Wherever a method is named below, the value is a machine-learned estimate of what it would give, not a calculation or measurement. Some random noise has been added.

Next is S on Si's site next to Zn on Si's site in diamond cubic Si (Fd-3m), where ML-hybrid DFT (HSE06) puts the association energy (neutral pair from neutral constituents, positive if bound) at 3.08 eV.
With ML-DFT (r2SCAN), the relaxed interfacial work of separation for lanthanum (001)/yttrium fluoride (010) with 8.4 atoms/nm² of H between film and substrate (remark: not checked against measurements) is 0.75 J m-2.
Property: incremental binding energy (separate cluster and interstitial minus the combined complex, all neutral); system: the Nb interstitial held at a vacancy decorated with two In on adjacent substitutional sites in silicon; ML-hybrid DFT (HSE06) value: 1.4 eV.
For the Co-Cl pair (Co_Ti–Clᵢ) in rutile titanium dioxide (P4₂/mnm, tetragonal), the binding energy (positive if they attract) (between neutral defects) expected from ML-hybrid DFT (HSE06) is 1.38 eV.
What does ML-DFT (r2SCAN) give for the solute segregation energy (energy with the dopant at its preferred interface site less that with it in the semiconductor) of one H atom in an interstitial position at the interface that germanium (100) forms with a-Ga$_2$O$_3$ (remark: an idealized interface; a learned potential made the glass)? -2.81 eV.
